Within ML-r2SCAN+rVV10, amorphous Si0.39B0.32Ge0.15Mg0.14O1.7 (remark: a learned potential made the glass) is found to have a mass density ρ_m of 2.53 g cm⁻³. amorphous Te0.82Sc0.18O1.91 was studied in ML-r2SCAN+rVV10 (remark: a learned potential made the glass), where its mass density ρ_m equals 5.25 g cm⁻³. amorphous Ta89Si11 oxide was studied in ML-r2SCAN+rVV10 (remark: a learned potential made the glass), where its mass density ρ_m equals 6.88 g cm⁻³. Within ML-r2SCAN+rVV10, amorphous silicon yttrium aluminum oxynitride (Y/(Si+Y+Al) = 0.33, Al/(Si+Y+Al) = 0.14, N/(N+O) = 0.51) (remark: a learned potential made the glass) is found to have a mass density ρ_m of 3.80 g cm⁻³. Within ML-r2SCAN+rVV10, amorphous Si0.42W0.4Ca0.18O2.22 (remark: a learned potential made the glass) is found to have a mass density ρ_m of 4.10 g cm⁻³. Within ML-r2SCAN+rVV10, amorphous Al66Si34 oxynitride with 50% N (remark: a learned potential made the glass) is found to have a mass density ρ_m of 3.04 g cm⁻³. Within ML-r2SCAN+rVV10, amorphous Ge0.05Si0.35Se0.6 (remark: a learned potential made the glass) is found to have a mass density ρ_m of 3.35 g cm⁻³. amorphous Zn0.71W0.29O1.58 was studied in ML-r2SCAN+rVV10 (remark: a learned potential made the glass), where its mass density ρ_m equals 6.02 g cm⁻³. Within ML-r2SCAN+rVV10, amorphous Ti55Ba22Nb18Zr5 oxide (remark: a learned potential made the glass) is found to have a mass density ρ_m of 4.54 g cm⁻³. Within ML-r2SCAN+rVV10, amorphous Te66Ti24Bi7Mo3 oxide (remark: a learned potential made the glass) is found to have a mass density ρ_m of 5.44 g cm⁻³. amorphous In0.46Sn0.28Si0.26O1.77 was studied in ML-r2SCAN+rVV10 (remark: a learned potential made the glass), where its mass density ρ_m equals 5.63 g cm⁻³. Within ML-r2SCAN+rVV10, amorphous Ta87Hf13 oxide (remark: a learned potential made the glass) is found to have a mass density ρ_m of 7.74 g cm⁻³.